crystal  symmetry  functional  remark  highest optical phonon frequency at Γ [cm⁻¹]
RbZnBe3F9  R3  ML-r2SCAN  without LO-TO splitting  931
Hf2ZrRh4Na2Sb2  I-42m  ML-r2SCAN  without LO-TO splitting  251
CaTiO3  R-3  ML-r2SCANh  without LO-TO splitting  699
Ba2CrNbO6  Fm-3m  ML-r2SCAN  without LO-TO splitting  770
TlEuBr3  Pnma  ML-r2SCAN+rVV10  without LO-TO splitting  155
Ni4Ti3SnO12  P4/m  ML-r2SCAN  without LO-TO splitting  752
Co3Te6Ir9S2  Pmm2  ML-r2SCAN  without LO-TO splitting  377
NaNd2FeO6  Cm  ML-r2SCAN+U  without LO-TO splitting  692
ordered Sn0.75Si0.25O2  P2/m  ML-HSE06  without LO-TO splitting  835
Ag7O2I3  I4/mmm  ML-r2SCAN  without LO-TO splitting  400
K3Mn3Cu3Hg2MoS14  I-4m2  ML-r2SCAN  without LO-TO splitting  435
La2CeYTi2O10  Pmn2_1  ML-r2SCAN  without LO-TO splitting  753
NiHf2O5  C2/c  ML-r2SCAN+U  without LO-TO splitting  759
Rb2Sn2Te3  C2/c  ML-r2SCAN+rVV10  without LO-TO splitting  170
Fr2CsNd3Hg3Te9  P2_1  ML-r2SCAN+rVV10  without LO-TO splitting  171
CaMg3Si2  P3  ML-r2SCAN  without LO-TO splitting  338
Fe2CrO5  Pna2_1  ML-PBEsol+U  without LO-TO splitting  725
Eu2O2Te  I4/mmm  ML-HSE06  without LO-TO splitting  458
Th6AlTe2C3I10  Pna2_1  ML-r2SCAN+rVV10  without LO-TO splitting  797
AsMoF6  R-3  ML-r2SCAN+U  without LO-TO splitting  599
ordered ZnSe0.25S0.75  R3m  ML-r2SCAN+rVV10  without LO-TO splitting  337
SrNiO3  Pmmn  ML-r2SCAN+U  without LO-TO splitting  685
RuTi3O8  Ia-3  ML-HSE06  without LO-TO splitting  813
Ba2Sr2Ni7GaV8O32  P1  ML-r2SCAN  without LO-TO splitting  924